To the reader: each result here is what a machine-learned model estimates the named functional would give, not a calculation or measurement. Some random noise has been added.

When an interstitial Zr atom in the interfacial region of Hf5Ge3 (Mn5Si3 type)/Si(100) (remark: an idealized interface) is treated with estimated r2SCAN meta-GGA, the dopant segregation energy is -4.45 eV.
Checked the estimated r2SCAN meta-GGA relaxed work of separation for a film of Au(001) on RuSi(110) (caesium chloride structure) with a sheet density of 8.4e14 S atoms per cm² at the interface (remark: not checked against measurements) and got 0.5 J m-2.
When Cl on O's site next to interstitial vanadium in β-Ga2O3 (C2/m) is treated with estimated HSE06 hybrid DFT, the binding energy (neutral defects, positive = bound) is about -1.3 eV.
Going by estimated HSE06 hybrid DFT, the pair binding energy (isolated defects minus complex) for neutral pair from neutral constituents for Bi_O-Pd_i in ZnO should be 2.2 eV.
